Ca2Hg3F10 (space group I41/a), F vacancy, in the growth that favours it most | ML-r²SCAN with HSE06 band edges (remark: further charges may be stable) | formation energy for E$_F$ in the middle of the band gap: -0.08 eV
BaAg2SnSe4 (space group I222), As on Se's site, in the growth that favours it most | ML-r²SCAN+rVV10 with HSE06 band edges (remark: further charges may be stable) | formation energy for E$_F$ in the middle of the band gap: 0.64 eV
paralstonite BaC$_2$CaO$_6$, interstitial H, in the growth that favours it most | ML-r²SCAN with HSE06 band edges (remark: further charges may be stable) | formation energy for E$_F$ in the middle of the band gap: 1.86 eV
Li$_4$NaNbO$_5$ (space group P-1), vacancy on the Li sublattice, in the growth that favours it most | ML-r²SCAN with HSE06 band edges (remark: further charges may be stable) | formation energy for E$_F$ in the middle of the band gap: 0.18 eV
ordered Hg$_{0.4}$Zn$_{0.6}$S (space group C2), vacancy on the Zn sublattice, in the growth that favours it most | ML-r²SCAN+rVV10 with HSE06 band edges (remark: further charges may be stable) | formation energy for E$_F$ in the middle of the band gap: 1.51 eV
S$_2$W (space group P6$_3$/mmc), Mg-for-W substitution, in the growth that favours it most | ML-r²SCAN+rVV10 with HSE06 band edges (remark: further charges may be stable) | formation energy for E$_F$ in the middle of the band gap: 2.82 eV
CdGe$_2$O$_9$Sc$_6$ (space group Fm-3m), As-for-Ge substitution, in the growth that favours it most | ML-r²SCAN with HSE06 band edges (remark: further charges may be stable) | formation energy for E$_F$ in the middle of the band gap: 1.02 eV
BN (space group F-43m), C-for-N substitution, in the growth that favours it most | ML-r²SCAN with HSE06 band edges (remark: further charges may be stable) | formation energy for E$_F$ in the middle of the band gap: 0.67 eV
OZn (space group Fm-3m), interstitial Ni | an ML model of the study of a defect (r²SCAN, against HSE06's band edges) (remark: further charges may be stable) | energy of formation of the defect with the Fermi energy at the gap centre, in the growth limit that favours it: 2.23 eV
Ba$_3$P$_4$Sb$_2$ (space group Cc), Te-for-Sb substitution, in the growth that favours it most | ML-r²SCAN+rVV10 with HSE06 band edges (remark: further charges may be stable) | formation energy for E$_F$ in the middle of the band gap: 1.11 eV
Si (space group Cmcm), interstitial Li | an ML model of the study of a defect (r²SCAN, against HSE06's band edges) (remark: further charges may be stable) | energy of formation of the defect with the Fermi energy at the gap centre, in the growth limit that favours it: 0.10 eV
O$_4$TaY (space group C2/c), vacancy on the O sublattice, in the growth that favours it most | ML-r²SCAN with HSE06 band edges (remark: further charges may be stable) | formation energy for E$_F$ in the middle of the band gap: 0.06 eV
BaLi$_2$Sb$_2$Sr (space group P-3m1), Sr on the Li site, in the growth that favours it most | ML-r²SCAN+rVV10 with HSE06 band edges (remark: further charges may be stable) | formation energy for E$_F$ in the middle of the band gap: 0.69 eV
Co$_2$O$_3$ (space group Ia-3), Co interstitial, in the growth that favours it most | ML-r²SCAN with HSE06 band edges (remark: further charges may be stable) | formation energy for E$_F$ in the middle of the band gap: 3.51 eV
Sb$_2$Te$_3$ (space group R-3m), Au-for-Sb substitution | an ML model of the study of a defect (r²SCAN+rVV10, against HSE06's band edges) (remark: further charges may be stable) | energy of formation of the defect with the Fermi energy at the gap centre, in the growth limit that favours it: 0.08 eV
AgBe2InTe4 (space group I-42m), silver vacancy, at the chemical potential limit most favorable to the defect | ML-r²SCAN+rVV10 with HSE06 band edges (remark: further charges may be stable) | formation energy for E$_F$ in the middle of the band gap: -0.21 eV
Al$_2$LiNaO$_4$ (space group P2/m), vacancy on the O sublattice, in the growth that favours it most | ML-r²SCAN with HSE06 band edges (remark: further charges may be stable) | formation energy for E$_F$ in the middle of the band gap: 1.54 eV
AlCu$_2$InS$_3$Se (space group P1), Co-for-In substitution | an ML model of the study of a defect (r²SCAN, against HSE06's band edges) (remark: further charges may be stable) | energy of formation of the defect with the Fermi energy at the gap centre, in the growth limit that favours it: 0.16 eV
Ag$_2$LaO$_4$ (space group C2/c), Ag interstitial, in the growth that favours it most | ML-r²SCAN with HSE06 band edges (remark: further charges may be stable) | formation energy for E$_F$ in the middle of the band gap: 1.89 eV
GaGeTe (space group R-3m), As-for-Te substitution, in the growth that favours it most | ML-r²SCAN+rVV10 with HSE06 band edges (remark: further charges may be stable) | formation energy for E$_F$ in the middle of the band gap: 0.12 eV
AgGaS$_5$Zn$_3$ (space group P1), Fe-for-Ga substitution | an ML model of the study of a defect (r²SCAN, against HSE06's band edges) (remark: further charges may be stable) | energy of formation of the defect with the Fermi energy at the gap centre, in the growth limit that favours it: 0.22 eV
O$_8$Se$_8$TiZr$_7$ (space group R3), vacancy on the O sublattice, in the growth that favours it most | ML-r²SCAN with HSE06 band edges (remark: further charges may be stable) | formation energy for E$_F$ in the middle of the band gap: 0.85 eV
S$_2$Si (space group P-3m1), As-for-Si substitution | an ML model of the study of a defect (r²SCAN+rVV10, against HSE06's band edges) (remark: further charges may be stable) | energy of formation of the defect with the Fermi energy at the gap centre, in the growth limit that favours it: 0.76 eV
AlBe$_{15}$CuMg$_7$Te$_{32}$Zn$_8$ (space group P-42m), Li-for-Be substitution | an ML model of the study of a defect (r²SCAN, against HSE06's band edges, with one trapped carrier's self-interaction removed) (remark: further charges may be stable) | energy of formation of the defect with the Fermi energy at the gap centre, in the growth limit that favours it: -0.29 eV